Compound, Space group, System, Functional, Valence band maximum below the vacuum level [eV]
Y4Zr3O12, P-1, (111) surface, ML-DFT-r2SCAN, 6.3
Pb2AcBr2F5, "P4/nmm, no. 129", (110) facet, ML-r2SCAN+rVV10, 6.9
Rb3NpF7, "Cm, no. 8", (010) facet, ML-DFT-PBEsol, 4.2
BaSc2Se4, "Pnma, no. 62", (100) facet, ML-DFT-r2SCAN, 4.4